Surrogate-model predictions for real and hypothetical materials (not first-principles results).

formula	symmetry	case	method	remark	result
CaO(100) with a TiAl₃(001) overlayer	-	-	ML-r2SCAN+rVV10 with HSE06 band edges	this method failed a lab check	electron injection barrier 1.15 eV
B₂O₅Si	Cmc2₁, no. 36	-	ML-DFT-r2SCAN	-	shear modulus of elasticity 122 GPa
B₁₄CaOs	P1̄, no. 2	-	ML-DFT-r2SCAN	-	m_h 1.05 m₀
Rh₃Si₂Sr	P6/mmm, no. 191	-	ML-DFT-r2SCAN	-	estimated band-gap energy 0.00 eV
CaF₂SSr	P1̄, no. 2	-	ML-DFT-r2SCAN	-	bulk modulus 59 GPa
Ag₄AlIn₂Te₈Y(112) surface	P2/m, no. 10	from the bulk band edges	ML-r2SCAN+rVV10	-	valence band maximum below the vacuum level 5.11 eV
AgS₂Ti(101̄4) surface	R3̄m, no. 166	-	ML-DFT-r2SCAN	-	work function 4.63 eV
CoCuTe	F4̄3m, no. 216	-	ML-r2SCAN+rVV10	-	E_form 0.15 eV per atom